Surrogate-model predictions

the CuZn(110)/SrF2(111) (fluorite type) interface was studied in estimated r2SCAN+rVV10 (remark: this method failed a lab check: a work of adhesion's change between two substrates), where its ideal work of separation equals 0.39 J m⁻².
P-6m2 WN(10-10) on I4/mmm HfH2(101) was studied in estimated r2SCAN+rVV10, where its ideal work of separation equals 2.52 J m⁻².
Within estimated r2SCAN+rVV10, hexagonal Zr5Al3C(10-10) grown on L12-ordered CuAu3(110) is found to have an ideal work of separation of 3.51 J m⁻².
Within estimated r2SCAN+rVV10, GdFeO3-type SrRuO3(100) grown on monoclinic Nb2Se3(10-1) is found to have an ideal work of separation of 0.93 J m⁻².
NaCl-type HgPo(110) grown on hexagonal Mn5Ge3(10-10) was studied in estimated r2SCAN+rVV10, where its ideal work of separation equals 1.49 J m⁻².
hexagonal Nb4AlC3(0001) grown on W5Si3-type V5Si3(101) was studied in estimated r2SCAN+rVV10, where its ideal work of separation equals 4.5 J m⁻².
Within estimated r2SCAN+rVV10, ζ-Fe2N-type W2C(101) grown on tetragonal MgSiAs2(100) (remark: this method failed a lab check: work of separation) is found to have an ideal work of separation of 3.23 J m⁻².
tetragonal VNi3(101) grown on tetragonal BaTe2(101) was studied in estimated r2SCAN+rVV10 (remark: this method failed a lab check: work of separation), where its ideal work of separation equals 2.77 J m⁻².
R-3m RbHoSe2(10-14) on Fm-3m Li2Te(111) was studied in estimated r2SCAN+rVV10, where its ideal work of separation equals 0.51 J m⁻².
Within estimated r2SCAN+rVV10, Pm-3m AuZn(110) on P63/mmc Ti3Al(10-10) is found to have an ideal work of separation of 3.34 J m⁻².
Within estimated r2SCAN+rVV10, Cmc21 BaZnF4(010) on I4/mmm Ba2PbO4(001) is found to have an ideal work of separation of 0.78 J m⁻².
Within estimated r2SCAN+rVV10, orthorhombic ScGe2(021) grown on body-centered cubic Na(110) is found to have an ideal work of separation of 1.28 J m⁻².